# Approximate values from a learned model

trigonal Cs9Zr2At3I2Br4F6 [No. 164] was studied in ML-r2SCAN shifted to the HSE06 gap + spin-orbit coupling, where its n(589 nm) equals 1.8. Within ML-r2SCAN+rVV10 shifted to the HSE06 gap, monoclinic sodium beryllium niobium sulfide Na3Be2NbS6 [No. 12] is found to have a n(589 nm) of 3.2. Within ML-r2SCAN shifted to the HSE06 gap, orthorhombic strontium metaniobate (SrNb2O6) [No. 62] is found to have a n(589 nm) of 2.2. cubic Rb10Ag5Bi2Sb3Cl30 [No. 225] was studied in ML-r2SCAN+rVV10 shifted to the HSE06 gap, where its n(589 nm) equals 2.1. Within ML-r2SCAN+rVV10 shifted to the HSE06 gap, triclinic C13H12FNS4 [No. 2] is found to have a n(589 nm) of 2.1. Within ML-r2SCAN shifted to the HSE06 gap, monoclinic sodium magnesium yttrium selenide NaMg2YSe4 [No. 10] is found to have a n(589 nm) of 2.5. orthorhombic magnesium selenide (MgSe) [No. 59] was studied in ML-r2SCAN+rVV10 shifted to the HSE06 gap, where its n(589 nm) equals 2.1. monoclinic holmium copper sulfide HoCuS2 [No. 14] was studied in ML-r2SCAN shifted to the HSE06 gap, where its n(589 nm) equals 3.0. S20H30N8O8 [P-1] was studied in ML-r2SCAN+rVV10 shifted to the HSE06 gap, where its n(589 nm) equals 2.0. Within ML-r2SCAN shifted to the HSE06 gap, orthorhombic RbNaMgP2O7 [No. 33] is found to have a n(589 nm) of 1.5. orthorhombic Cs3RbOI2 [No. 71] was studied in ML-r2SCAN+rVV10 shifted to the HSE06 gap, where its n(589 nm) equals 1.8. trigonal Cs8SnGe3Br6Cl12 [No. 162] was studied in ML-r2SCAN shifted to the HSE06 gap + spin-orbit coupling, where its n(589 nm) equals 2.0. Within ML-r2SCAN+rVV10 shifted to the HSE06 gap, rhombohedral C33H33Fe3MoO3P3 [No. 146] is found to have a n(589 nm) of 1.9. Within ML-r2SCAN shifted to the HSE06 gap, layered perovskite K2MgF4 is found to have a n(589 nm) of 1.4. Within ML-r2SCAN+rVV10 shifted to the HSE06 gap, Ca2EuF6 [C2/m] is found to have a n(589 nm) of 1.5. trigonal RbY(SO4)2 [No. 147] was studied in ML-r2SCAN shifted to the HSE06 gap, where its n(589 nm) equals 1.6. Within ML-r2SCAN+U shifted to the HSE06 gap, orthorhombic Ca4MgMoN2O12 [No. 41] is found to have a n(589 nm) of 1.9. orthorhombic silver iron fluoride AgFeF3 [No. 65] was studied in ML-r2SCAN+U shifted to the HSE06 gap, where its n(589 nm) equals 1.7. Within ML-r2SCAN shifted to the HSE06 gap, Th(CN2)Cl [P21/m] is found to have a n(589 nm) of 2.2. Within ML-r2SCAN+rVV10 shifted to the HSE06 gap, hexagonal As3SeS2 [No. 189] is found to have a n(589 nm) of 3.4. orthorhombic CaYCuTe2S [No. 63] was studied in ML-r2SCAN shifted to the HSE06 gap, where its n(589 nm) equals 3.3. rhombohedral cesium sodium indium fluoride Cs2NaIn3F12 [No. 166] was studied in ML-r2SCAN shifted to the HSE06 gap, where its n(589 nm) equals 1.5. Within ML-r2SCAN shifted to the HSE06 gap, FrPt2S3 [R-3m] is found to have a n(589 nm) of 3.1. monoclinic Cd2Mn2TeSe3 [No. 5] was studied in an ML model of an independent-particle absorption spectrum (r2SCAN, shifted to HSE06's gap), where its n(589 nm) equals 2.8. Within ML-r2SCAN+rVV10 shifted to the HSE06 gap, monoclinic C8H4Rb2F4 [No. 14] is found to have a n(589 nm) of 1.7. Within ML-r2SCAN+rVV10 shifted to the HSE06 gap, orthorhombic Ga2SeSBr2 [No. 25] is found to have a n(589 nm) of 2.3. Within ML-r2SCAN+U shifted to the HSE06 gap, monoclinic CoGeSc2O6 [No. 14] is found to have a n(589 nm) of 2.1. Within ML-r2SCAN shifted to the HSE06 gap, orthorhombic rubidium lead oxide Rb2PbO3 [No. 36] is found to have a n(589 nm) of 2.0. Within ML-r2SCAN shifted to the HSE06 gap, orthorhombic calcium ruthenium oxide Ca2RuO5 [No. 36] is found to have a n(589 nm) of 2.5. Within ML-r2SCAN+rVV10 shifted to the HSE06 gap, monoclinic potassium cerium sodium selenide K2CeNa2Se4 [No. 12] is found to have a n(589 nm) of 2.6. Within ML-r2SCAN shifted to the HSE06 gap, SrSnO2 [P21/c] is found to have a n(589 nm) of 2.4. Within ML-r2SCAN shifted to the HSE06 gap, triclinic potassium thallium cadmium fluoride K2TlCd2F7 [No. 1] is found to have a n(589 nm) of 1.6.